Rough figures, taken from calculations and perturbed at random

We ran approximate HSE06 on barium substituting for hafnium next to tungsten at a hafnium site in monoclinic HfO2 (remark: the host may rearrange around Ba_Hf–W_Hf(+2); the host may rearrange around Ba_Hf(0)) and found that its stabilization energy of the pair in Ba_Hf(0) + W_Hf(+2) → Ba_Hf–W_Hf(+2) is -0.29 eV.